Y₄Zr₃Zn₁₃Fe₁₂Co₂ (Imm2)
functional: ML-DFT-r2SCAN
reflectance (550 nm): 54.4 %

CuSnS3 (P21)
functional: ML-r2SCAN+rVV10
reflectance (550 nm): 21.9 %